Crystal	Space group	System	Theory	Remark	Result
trigonal Na3MoO4Br	P3m1, No. 156	-	ML-r2SCAN meta-GGA	-	wavenumber of the most intense infrared band 861 cm-1
cubic Sr3CaAs2AtCl	Pa-3, No. 205	-	ML-r2SCAN+rVV10 shifted to the HSE06 gap	-	photon energy hν at the 1 per micron onset of direct absorption 2.27 eV
Mg2HgZn2Te5	I-4m2	-	ML-r2SCAN meta-GGA	-	density ρ 5.31 g/cm³
YNbO4	C2/m	Zr on Y's site	ML-r2SCAN with HSE06 band edges	further charges may be stable	charge-state transition level (0/-) under the CBM 0.19 eV